These calculated values have been blurred a little, so none is exact

[approximate HSE06] 4H-SiC (P6_3mc, no. 186), nearest-neighbor Ti_Si–As_Si pair: binding energy E_b (energy released on pairing) for As_Si⁺ + Ti_Si⁻ -> (As_Si–Ti_Si)⁰ = 0.39 eV
[approximate HSE06] monoclinic HfO2 (P21/c), F on O's site next to Ti on Hf's site: binding energy E_b (energy released on pairing) for Fermi energy at the conduction band edge = 0.68 eV
[approximate HSE06] 2H-MoS2 (P63/mmc), W on Mo's site next to a vacancy of S: binding energy E_b (energy released on pairing) for Fermi energy at mid-gap = -0.15 eV
[approximate r²SCAN] bixbyite Y2O3 (Ia-3, no. 206), diffusion of interstitial Ge, net charge 0: energy barrier for three-dimensional migration = 0.9 eV